monoclinic SrYLa₂Se₄ (space group P2/m, No. 10) was studied in ML-r²SCAN, where its modulus of rigidity equals 36.0 GPa.

Ru(0001)/NiGe(210) (MnP structure) was studied in ML-r2SCAN+rVV10 (remark: this method failed a lab check), where its W_sep equals 3.40 J m-2.

Within ML-r²SCAN, the (210) surface plane of cubic InHo (space group Pm3̄m, No. 221) is found to have a surface formation energy of 1.08 J m-2.

Within ML-r2SCAN+rVV10 with HSE06 band edges, monolayer MoSi₂N₄ on a Td-WTe₂ electrode (remark: this method failed a lab check) is found to have a Schottky barrier to the conduction band of 0.95 eV.

A neutral N vacancy in Sr2ZnMoN4 (space group Pmmn) (N-rich) was studied in ML-r²SCAN, where its formation energy E_f equals 2.46 eV.

orthorhombic Sn₄Pd₄Sr (space group Pmmm, No. 47) was studied in ML-r²SCAN, where its bulk modulus K equals 89 GPa.

an a-SiO₀.₄₄N₁.₀₄/4H-SiC gate stack was studied in ML-r2SCAN with hybrid band edges (remark: a learned potential made the glass; this method failed a lab check), where its conduction band offset (Si₁O₀.₄₄N₁.₀₄ relative to 4H-SiC) equals 1.95 eV.

orthorhombic AlTlRb₂Sb₂ (space group Ibam, No. 72) was studied in ML-r2SCAN+rVV10 (remark: without LO-TO splitting), where its top zone-centre optical mode equals 271 1/cm.

Within ML-r2SCAN with HSE06's shift, SiBON glass (20.3 at.% Si, 18.7 at.% B, 45.8 at.% O and 15.3 at.% N) (remark: a learned potential made the glass; this method failed a lab check) is found to have a predicted Tauc bandgap Eg of 5.55 eV.

Within an ML model of a dielectric-dependent hybrid with spin–orbit coupling, SrSnO3/LaAl0.5Sc0.5O3 on GdScO3(001) (remark: this method failed a lab check) is found to have a conduction band offset (LaAl₀.₅Sc₀.₅O₃ relative to SrSnO₃) of 2.50 eV.

Within ML-HSE06+D3, triclinic La₃BN₂₀O₅₆ (space group P1̄, No. 2) is found to have an E_f of -0.61 eV/atom.

Within ML-r2SCAN+rVV10, orthorhombic SnZn₃O₄ (space group Pmm2, No. 25) is found to have a CBM effective mass of 0.55 mₑ.

AgMg(110)/SrHfO₃(001) (orthorhombic perovskite structure) was studied in ML-r2SCAN+rVV10 (remark: this method failed a lab check), where its W_sep equals 1.22 J m-2.

Within ML-r2SCAN and r2SCAN+rVV10, monoclinic zinc rhodium oxide (space group P2₁/c, No. 14) is found to have an electronic part of the relative permittivity (εel) of 8.6.

Within ML-r2SCAN+rVV10, Ge-Se-Si glass (39 at.% Se and 15 at.% Si, balance Ge) (remark: a learned potential made the glass) is found to have an E_form of -0.07 eV/atom.

Within ML-r2SCAN+rVV10, HfLaSiON glass (27.2 at.% Hf, 7.5 at.% La, 1.1 at.% Si, 57.2 at.% O and 7.1 at.% N) (remark: a learned potential made the glass) is found to have a gravimetric density of 8.61 g/cm3.